All results below come from a machine-learned surrogate that estimates what the named method would give; none is a calculation or measurement. Some random noise has been added.

The relaxed separation work obtained with surrogate r²SCAN+rVV10 for a film of Pt(001) on Pd-ended PdCoO2(0001) with 4.9 atoms of chlorine per square nanometre at the interface (remark: this method has passed no lab check, and failed one on pairs that react) is 1.1 J/m^2.
Result for an interface holding 3.9 atoms/nm² of sulfur between Mo(110) and Ni2Si(100) (remark: not checked against measurements), surrogate r2SCAN level, work of separation: 1.6 J/m^2.
The surrogate r2SCAN relaxed work of separation (cost per unit area of detaching the film, with the impurity on the more favourable face) for a layer of Cu(111) on a substrate of MoSi-ended Mo3Si(001) with chlorine at a coverage of 0.24 ML sandwiched between them (remark: not checked against measurements) is 0.36 J/m^2.
Modelling the Pb(001)/Al-ended Ti2AlN(0001) interface after the addition of carbon at 4.2 atoms per nm² (remark: this method has passed no lab check, and failed one on pairs that react) with surrogate r²SCAN+rVV10, one finds that the work of adhesion (energy per area to part the interface into relaxed surfaces, leaving the impurity where the energy is lower) is 0.8 J/m^2.
System: Mo(110) on Mo2N(001) with 1.3e15 phosphorus atoms per square centimetre trapped beneath the film (remark: not checked against measurements); functional: surrogate r2SCAN; relaxed separation energy per unit area: 1.8 J/m^2.
Density functional theory with surrogate r2SCAN puts the relaxed work of adhesion for Pt(001) in contact with Pd2Si(11-21) across an interface containing zirconium at 9.4 atoms per nm² (remark: not checked against measurements) at 3.3 J/m^2.
Here the work of separation (relaxed separated slabs minus the joined interface, per unit area, with the impurity on its preferred side) for the Ta(110)/MoSi2(001) boundary decorated with 9.8e14 fluorine atoms per square centimetre (remark: this method has passed no lab check, and failed one on pairs that react) is given by surrogate r²SCAN+rVV10 as about 0.6 J/m^2.
Surrogate r2SCAN | the Zr(0001)/La2O3(0001) interface with 0.58 ML of fluorine (remark: not checked against measurements) | relaxed film-substrate work of separation | 1.4 J/m^2
Modelling the Ni(111)/Ta-ended ε-TaN-structured TaN(0001) boundary decorated with an amount of nitrogen equivalent to 1/2 ML (remark: not checked against measurements) with surrogate r2SCAN, one finds that the relaxed work of separation (impurity left on the energetically preferred surface) is 3.0 J/m^2.
This section concerns OsO2(101) coated with Ag(111), with nitrogen at a dose of 5.1e14 cm^-2 at the boundary (remark: this method has passed no lab check, and failed one on pairs that react), whose relaxed work of separation (impurity left on the energetically preferred surface) in surrogate r²SCAN+rVV10 is 1.1 J/m^2.
Going by surrogate r2SCAN, the relaxed work of adhesion for Ti(0001) on CaF2(111) with 3.4 atoms/nm² of fluorine where the two meet (remark: not checked against measurements) should be 0.8 J/m^2.
With the surrogate r²SCAN+rVV10 functional, the relaxed interfacial work of separation for the Cu(111)-on-TiN(110) interface carrying 12.7 atoms of sulfur per square nanometre (remark: this method has passed no lab check, and failed one on pairs that react) works out to 1.16 J/m^2.
With exchange and correlation described by surrogate r2SCAN, the work of separation (relaxed, with the impurity staying on whichever surface gives the lower energy) for TaC(001) coated with Au(001), with a sheet density of 7.6e14 titanium atoms per cm² at the boundary (remark: not checked against measurements) is 2.44 J/m^2.
For the film-substrate work of separation (including relaxation, with the impurity remaining on the surface where it is more stable) of the Nb(110)/Mo2C(111) interface with hydrogen at a dose of 1.0e15 cm^-2 (remark: not checked against measurements), surrogate r2SCAN yields 2.63 J/m^2.
Here the work of separation for the Au(111)-on-BaO-ended BaZrO3(001) interface carrying carbon at 9.7 atoms per nm² (remark: this method failed a lab check: a work of adhesion's change between two substrates) is given by surrogate r²SCAN+rVV10 as 0.9 J/m^2.
The surrogate r2SCAN prediction for the work of separation of Ag(001) deposited over oxygen at 0.30 monolayer coverage on rock salt-structured TaN(110) (remark: not checked against measurements) is 0.91 J/m^2.
[surrogate r2SCAN] The relaxed adhesion energy (work per area to split the interface, minimized over which surface keeps the impurity) for the Pb(001)/Ti2N(111) interface after the addition of silicon at 1.25 monolayer coverage (remark: not checked against measurements) is 0.5 J/m^2.
